* GaSb(001) covered by RhBi: ML-r2SCAN interfacial energy per unit area (γ_int) 0.29 J/m2
* Ti3GaC (space group Pnma, no. 62): ML-r2SCAN formation enthalpy -0.72 eV/atom
* InGaP (In fraction 0.75)/In0.125Al0.875As0.125P0.875 heterojunction on a (001) GaAs substrate: ML-HSE06 + SOC (remark: this method failed a lab check) CBO (In0.125Al0.875As0.125P0.875 − In0.75Ga0.25P) -0.06 eV
* CaYInCl6 (space group P-31c, no. 163): ML-HSE06 estimated E_gap 4.43 eV